Estimates for ideal, clean interfaces

According to estimated r2SCAN+rVV10, TiSi2(010) [Cmcm] on a Cu3VS4(100) substrate (remark: this method failed a lab check: work of separation) has an interfacial work of separation of 1.55 J m-2.
At the estimated r2SCAN+rVV10 level, RhSi(111) on an InGaN2(010) [wurtzite (10-10)] substrate (remark: this method failed a lab check: work of separation) shows an interfacial work of separation of 3.03 J m-2.
According to estimated r2SCAN+rVV10, Co3O4(100) on a NaInSe2(10-14) substrate has an interfacial work of separation of 1.33 J m-2.
At the estimated r2SCAN+rVV10 level, Pm-3m LiTl(100) on Fd-3m MgIn2S4(100) (remark: this method failed a lab check: work of separation) shows an interfacial work of separation of 1.57 J m-2.
According to estimated r2SCAN+rVV10, the Co2Si-structured Ni2Si(100)–W(110) interface (remark: this method has passed no lab check, and failed one on pairs that react) has an interfacial work of separation of 4.39 J m-2.
According to estimated r2SCAN+rVV10, Pmmn Ag3Sn(001) on Pnma PtSi(100) has an interfacial work of separation of 1.99 J m-2.
At the estimated r2SCAN+rVV10 level, NbP(001) on a SnS(100) substrate (remark: this method failed a lab check: work of separation) shows an interfacial work of separation of 2.61 J m-2.
At the estimated r2SCAN+rVV10 level, TaBO4(110) on a monoclinic Al2O3(100) substrate shows an interfacial work of separation of 0.9 J m-2.